Compound & Space group & Method & Result \\
\hline
RbLaZnS$_3$ & Cc & ML-r²SCAN & electronic permittivity by r2SCAN 4.6 \\
MgCrO4·H2O & C2/c & ML-r2SCAN+U & mean electron effective mass 6 electron masses \\